{"compound": "tetragonal YTaCu8", "space_group": "I-4, No. 82", "method": "ML-r2SCAN", "electron-phonon resistivity at 300 K [μΩ cm]": 42}
{"compound": "crystalline CrTi/Al2O3 gate stack", "method": "ML-r2SCAN", "remark": "a learned potential made the glass", "work of separation W_sep without relaxation [J/m²]": 4.1}
{"compound": "monolayer phosphorene on Al(100)", "method": "ML-r²SCAN+rVV10 with HSE06 band edges", "remark": "this method failed a lab check", "Schottky barrier height for electrons [eV]": 0.5}
{"compound": "non-crystalline Si24.9Ca8.1B3.7O63.4", "method": "ML-r²SCAN+rVV10", "remark": "a learned potential made the glass", "E [GPa]": 61}
{"compound": "orthorhombic Ca3La2Al2Pd11Pt4", "space_group": "Pmm2, No. 25", "method": "ML-r2SCAN", "intraband plasma frequency [eV]": 3.3}
{"compound": "W", "space_group": "Pm-3n", "system": "dilute Cu solute", "method": "ML-r2SCAN", "impurity solution energy relative to its pure element [eV]": 1.2}
{"compound": "tetragonal Ca2VGa26C2N31", "space_group": "I-42d, No. 122", "method": "ML-r²SCAN+rVV10", "low-frequency dielectric constant": 12}
{"compound": "triclinic Pu2USiS6", "space_group": "P-1, No. 2", "method": "ML-r²SCAN+rVV10", "effective mass of electrons [m_e]": 10}
{"compound": "tetragonal Mn2SnIn", "space_group": "I4/mmm, No. 139", "method": "ML-r²SCAN+rVV10", "shear modulus of elasticity [GPa]": 37}
{"compound": "monoclinic Gd5As2O10F", "space_group": "C2/m, No. 12", "method": "ML-HSE06", "estimated bandgap [eV]": 4.4}
{"compound": "orthorhombic SrO2", "space_group": "Pna2_1, No. 33", "system": "at 300 K", "method": "ML-r2SCAN", "lattice thermal conductivity κ_pure of isotopically pure material [W/m-K]": 4}
{"compound": "N0.8P0.2O2.5–4H-SiC interface", "method": "ML-r²SCAN with hybrid band edges", "remark": "a learned potential made the glass; this method failed a lab check", "conduction band discontinuity (barrier for electrons) [eV]": 2.4}
{"compound": "monoclinic Ta8VGa2", "space_group": "C2/m, No. 12", "method": "ML-r2SCAN", "formation enthalpy [eV/atom]": -0.1}
{"compound": "hexagonal Al2TiTe5", "space_group": "P6_3/mmc, No. 194", "method": "ML-r²SCAN+rVV10", "bulk modulus B0 [GPa]": 27}
{"compound": "I-43d Sc4C3(110) on Pm-3m SrTiO3(110)", "method": "ML-r²SCAN+rVV10 with HSE06 band edges", "VBM of the film relative to the substrate [eV]": 3.4}
{"compound": "non-crystalline SiCN:H (17 at.% Si, 70 at.% C, 2 at.% N and 11 at.% H, ρ = 2.207 g/cm³)", "method": "ML-r²SCAN+rVV10", "remark": "a learned potential made the glass", "E [GPa]": 180}